Estimated by a model fitted to DFT

surrogate r2SCAN+rVV10 predicts that the hexagonal PdTe(0001)/tetragonal MgF$_{2}$(110) interface (remark: this method failed a lab check: work of separation) has a work of separation of 0.24 J m-2. surrogate r2SCAN+rVV10 predicts that the cubic La(111)/chalcopyrite MgGeP$_{2}$(110) interface (remark: this method failed a lab check: work of separation) has a work of separation of 2.44 J m-2. surrogate r2SCAN+rVV10 predicts that the α-Pt$_{2}$Si(101)/trigonal TiSe$_{2}$(0001) interface has a work of separation of 0.84 J m-2. surrogate r2SCAN+rVV10 gives the perovskite GdScO$_{3}$(001)/mullite-type Bi$_{2}$Al$_{4}$O$_{9}$(100) interface a work of separation of 0.87 J m-2. surrogate r2SCAN+rVV10 gives Pm-3m CuAu3(110) on Immm Na2PtO2(001) (remark: this method failed a lab check: work of separation) a work of separation of 0.85 J m-2. surrogate r2SCAN+rVV10 gives the hexagonal MgB$_{2}$(0001)/fcc Rh(110) interface a work of separation of 5 J m-2. surrogate r2SCAN+rVV10 predicts that the cubic ThN(111)/cubic PtSn$_{2}$(110) interface has a work of separation of 2.67 J m-2. surrogate r2SCAN+rVV10 gives a film of LiCoO₂ (0001) (R3̄m) on Li₂O (111) (Fm3̄m) a work of separation of 1.57 J m-2. surrogate r2SCAN+rVV10 predicts that the cubic Nb$_{3}$Sn(100)/cubic GaP(110) interface (remark: this method failed a lab check: work of separation) has a work of separation of 2.38 J m-2. surrogate r2SCAN+rVV10 gives P-3m1 Ti2O(0001) on R32 Ni3Se2(10-11) a work of separation of 3.48 J m-2. surrogate r2SCAN+rVV10 predicts that I-4 Cu2ZnSnS4(001) on P4/nmm SrTiN2(001) has a work of separation of 1.39 J m-2. surrogate r2SCAN+rVV10 gives the hexagonal Ti$_{5}$Si$_{3}$(10$\bar{1}$0)/orthorhombic ScAlO$_{3}$(001) interface (remark: this method failed a lab check: work of separation) a work of separation of 2.76 J m-2. surrogate r2SCAN+rVV10 gives the hexagonal NbB$_{2}$(10$\bar{1}$1)/trigonal PtSe$_{2}$(0001) interface a work of separation of 0.72 J m-2. surrogate r2SCAN+rVV10 predicts that the monoclinic ZrTe$_{3}$(001)/tetragonal WSi$_{2}$(001) interface has a work of separation of 0.91 J m-2. surrogate r2SCAN+rVV10 predicts that the β-Mo$_{2}$N(001)/β-TeO$_{3}$(11$\bar{2}$0) interface (remark: this method failed a lab check: work of separation) has a work of separation of 4.72 J m-2. surrogate r2SCAN+rVV10 gives the hexagonal Zr$_{5}$Si$_{3}$(10$\bar{1}$0)/cubic ZnAl$_{2}$O$_{4}$(110) interface (remark: this method failed a lab check: work of separation) a work of separation of 2.54 J m-2. surrogate r2SCAN+rVV10 gives Ce(111) on OsO2(110) (rutile structure) (remark: this method has passed no lab check, and failed one on pairs that react) a work of separation of 4.92 J m-2. surrogate r2SCAN+rVV10 gives the L10 NbIr(110)/body-centered tetragonal In(110) interface a work of separation of 2.99 J m-2. surrogate r2SCAN+rVV10 gives the δ-Ni$_{2}$Si(001)/WC-type ZrTe(10$\bar{1}$1) interface a work of separation of 3.19 J m-2. surrogate r2SCAN+rVV10 gives the cubic V$_{3}$Sb(110)/bcc Li(110) interface a work of separation of 2.14 J m-2. surrogate r2SCAN+rVV10 predicts that the hcp Os(10$\bar{1}$0)/orthorhombic ScGe(001) interface has a work of separation of 3.56 J m-2. surrogate r2SCAN+rVV10 gives the tetragonal Sr$_{2}$Nb$_{5}$O$_{9}$(001)/NaTl-type LiGa(100) interface a work of separation of 1.72 J m-2. surrogate r2SCAN+rVV10 predicts that the tetragonal Nb$_{5}$Si$_{3}$(110)/cubic Ca$_{3}$BiN(100) interface (remark: this method failed a lab check: work of separation) has a work of separation of 1.75 J m-2. surrogate r2SCAN+rVV10 gives the orthorhombic ZrGe$_{2}$(010)/rock-salt KI(100) interface (remark: this method failed a lab check: work of separation) a work of separation of 0.35 J m-2. surrogate r2SCAN+rVV10 gives F-43m CdS(110) on P-43m Cu3TaSe4(110) a work of separation of 0.74 J m-2. surrogate r2SCAN+rVV10 gives the orthorhombic Cu$_{3}$Ge(001)/hexagonal Ti$_{2}$InN(0001) interface a work of separation of 4.04 J m-2. surrogate r2SCAN+rVV10 predicts that P4/mmm MnPd(001) on Pm-3m PrHg(111) has a work of separation of 2.74 J m-2. surrogate r2SCAN+rVV10 gives the rutile IrO$_{2}$(100)/hexagonal Pd$_{2}$Ge(10$\bar{1}$0) interface a work of separation of 2.16 J m-2. surrogate r2SCAN+rVV10 gives the tetragonal MnPd(001)/half-Heusler LiAlGe(110) interface (remark: this method failed a lab check: work of separation) a work of separation of 2.55 J m-2. surrogate r2SCAN+rVV10 gives Ir(001) on TiSi(110) (FeB structure) (remark: this method has passed no lab check, and failed one on pairs that react) a work of separation of 4.81 J m-2. surrogate r2SCAN+rVV10 gives the orthorhombic Sr$_{3}$P$_{4}$(110)/orthorhombic BaTiO$_{3}$(100) interface a work of separation of 1.32 J m-2. surrogate r2SCAN+rVV10 predicts that the tetragonal BaTiO$_{3}$(100)/defect chalcopyrite ZnIn$_{2}$Se$_{4}$(100) interface has a work of separation of 0.37 J m-2.